Rough figures, taken from calculations and perturbed at random

* ZrO2 in P21/c, Cl migration by the interstitial mechanism, monoclinic, charge -1: approximate r2SCAN (remark: The r2SCAN search in 240 sites also met a path whose top is at only about 1.1 eV) energy barrier for diffusion (excluding formation) (within the (1 0 0) plane) 2.01 eV
* m-HfO2, vacancy on the Hf site paired with an extra, interstitial H atom: approximate HSE06 (remark: the host may rearrange around v_Hf(-2)) binding energy for v_Hf(-2) + H_i(+1) → v_Hf–H_i(-1) 2.14 eV